All values below are estimates from a machine-learned model of what the named method would give, not calculations or measurements. Some random noise has been added.

According to ML-estimated r2SCAN, the segregation energy (final minus initial energy as the dopant leaves the semiconductor interior for the best interface site) for the Ni2Ga3/Si(110) heterointerface hosting an interstitial S atom (remark: an idealized interface) equals -2.1 eV.
For F on N's site next to interstitial S in BN (F-43m), the pairing energy (positive means attraction) for neutral defects at the ML-estimated HSE06 level of theory is about 5.52 eV.
We consider bismuth substituting for phosphorus paired with bismuth substituting for phosphorus in gallium(III) phosphide, for which the ML-estimated HSE06 pair binding energy for neutral defects (isolated defects minus complex) is about 0.10 eV.
We consider a single Al atom replacing Si in the interfacial region of TiAl/Si(111) (remark: an idealized interface), for which the ML-estimated r2SCAN interfacial dopant segregation energy is -1.67 eV.
The ML-estimated r2SCAN+rVV10 result for the relaxed separation work (lower of the values for leaving the impurity on the film or on the substrate) of the Rh(001)/Ga2O3(11-20) (corundum type) interface with 13.0 Cl atoms per square nanometre (remark: this method failed a lab check: a work of adhesion's change between two substrates) is 0.73 J/m^2.
In the case of H on Si's site next to Nb on Ge's site in zinc-blende SiGe (F-43m, an ordered alloy), the binding energy of the complex (neutral pair from neutral constituents, energy released on pairing) from ML-estimated HSE06 is 3.0 eV.
For the binding energy Eb for neutral pair from neutral constituents (positive if bound) for interstitial Ag complexed with H substituting for O (Ag_i–H_O) in o-HfO2 (Pca21, orthorhombic), the ML-estimated HSE06 value is about 3.55 eV.
Turning to F on C's site next to interstitial Cl in 3C-SiC (F-43m), the ML-estimated HSE06 E_bind for neutral defects (energy cost of separating the pair) amounts to about 6.0 eV.
The value we adopt for the ML-estimated r2SCAN+rVV10 interfacial work of separation (both surfaces relaxed, impurity retained by the one that binds it more strongly) of NiAl(110) deposited over 5.3e14 atoms/cm² of Mg on fluorite-structured ThO2(111) (remark: this method failed a lab check: a work of adhesion's change between two substrates) is 1.1 J/m^2.
For the complex binding energy (energy released on pairing) for neutral pair from neutral constituents of the C-vacancy pair (C_O–V_Sn) in tetragonal tin monoxide, ML-estimated HSE06 yields 1.3 eV.
The segregation energy (negative when the best interface site is more stable than a site inside the semiconductor) for substitutional Be on the Ge site at the interface between OsB2 and Ge(100) (remark: an idealized interface), according to ML-estimated r2SCAN, is -0.83 eV.
For an interface holding F at a dose of 3.9e14 cm^-2 between Co(0001) and fluorite-structured CaF2(111) (remark: not checked against measurements), the relaxed separation work (lower of the values for leaving the impurity on the film or on the substrate) at the ML-estimated r2SCAN level of theory is 0.4 J/m^2.
ML-estimated HSE06 pair binding energy (neutral pair from neutral constituents, energy released on pairing) for the Hf-Pd pair (Hf_i–Pd_Si) in zinc-blende Si0.5Ge0.5 (long-range-ordered alloy): 2.4 eV.
The value we adopt for the ML-estimated HSE06 interstitial trapping energy of the complex formed when O at an interstitial site joins a vacancy whose nearest neighbours include two Ga in Ge (remark: all defects neutral) is 2.83 eV.
We report the ML-estimated HSE06 pairing energy (neutral defects, energy released on pairing) for a bismuth-on-aluminum substitution next to a hydrogen interstitial in zinc blende AlAs as 1.0 eV.
Property: minimum segregation energy (interface minus semiconductor interior, at the most favourable site); system: Au on Si(110) with the Cl_i defect at the interface (remark: an idealized interface); ML-estimated r2SCAN value: -2.46 eV.
In ML-estimated r2SCAN, the interfacial dopant segregation energy associated with substitutional Be at the interface between PtGe (MnP type) and Si(100) (remark: an idealized interface) is -1.69 eV.
Density functional theory with ML-estimated r2SCAN puts the interface segregation energy (lowest-energy interface site minus semiconductor bulk site) for a single Bi atom replacing Si in the interfacial region of V/SiGe(110) (remark: an idealized interface) at -0.96 eV.
